Machine-learning estimates, not calculations

diamond cubic Si (Fd-3m), P on Si's site next to interstitial Co by surrogate HSE06 hybrid DFT -> binding energy for (P$_{Si}$-Co$_{i}$)$^{2+}$ from P$_{Si}^{+}$ + Co$_{i}^{+}$ (positive means attraction) -0.53 eV
monoclinic HfO$_2$, interstitial vanadium atom paired with hafnium on the oxygen site by ML-predicted HSE06 hybrid DFT -> binding energy for (Hf$_{O}$-vanadium$_{i}$)$^{6+}$ from Hf$_{O}^{4+}$ + vanadium$_{i}^{2+}$ (positive means attraction) -0.86 eV
wurtzite GaN (P6$_3$mc), interstitial copper atom paired with boron replacing gallium by ML-estimated HSE06 hybrid DFT -> binding energy for neutral defects (positive means attraction) 0.83 eV
quartz (SiO$_2$) (P3$_2$21), germanium replacing silicon paired with beryllium replacing silicon by ML-HSE06 hybrid DFT -> binding energy for (Be$_{Si}$-Ge$_{Si}$)$^{2-}$ from Be$_{Si}^{2-}$ + Ge$_{Si}^{0}$ (positive means attraction) 0.14 eV
4H-SiC (P63mc), Mg on Si's site next to Zn on C's site by ML-predicted HSE06 hybrid DFT -> binding energy for E$_F$ = E$_v$ + E$_g$/2 (positive means attraction) 0.89 eV
alpha-Al$_2$O$_3$, niobium replacing aluminum paired with nitrogen replacing oxygen by estimated HSE06 hybrid DFT -> binding energy for (N$_{O}$-Nb$_{Al}$)$^{2-}$ from N$_{O}^{-}$ + Nb$_{Al}^{-}$ (positive means attraction) -0.34 eV
monoclinic ZrO$_2$ (P2$_1$/c), molybdenum replacing zirconium paired with indium replacing zirconium by surrogate HSE06 hybrid DFT -> binding energy for n-type limit, E$_F$ = E$_c$ (positive means attraction) -0.12 eV
zinc-blende SiGe (F-43m), Na on Si's site next to a vacancy of Ge, an ordered alloy by ML-HSE06 hybrid DFT -> binding energy for (Na$_{Si}$-V$_{Ge}$)$^{3-}$ from Na$_{Si}^{2-}$ + V$_{Ge}^{-}$ (positive means attraction) 2.1 eV
ordered Hf$_{0.5}$Zr$_{0.5}$O$_2$ (Pc), titanium replacing hafnium paired with carbon replacing zirconium, chemically ordered alloy by ML-HSE06 hybrid DFT -> binding energy for (C$_{Zr}$-Ti$_{Hf}$)$^{+}$ from C$_{Zr}^{+}$ + Ti$_{Hf}^{0}$ (positive means attraction) 0.54 eV
ZB InP, oxygen replacing phosphorus paired with fluorine replacing phosphorus by surrogate HSE06 hybrid DFT -> binding energy for (F$_{P}$-O$_{P}$)$^{+}$ from F$_{P}^{0}$ + O$_{P}^{+}$ (positive means attraction) 0.76 eV
β-Ga$_2$O$_3$ (C2/m), interstitial nickel atom paired with hafnium replacing gallium by surrogate HSE06 hybrid DFT -> binding energy for (Hf$_{Ga}$-Ni$_{i}$)$^{3+}$ from Hf$_{Ga}^{+}$ + Ni$_{i}^{2+}$ (positive means attraction) -0.95 eV
tetragonal TiSrO$_3$, phosphorus replacing titanium paired with aluminum replacing titanium by ML-predicted HSE06 hybrid DFT -> binding energy for neutral defects (positive means attraction) 3.09 eV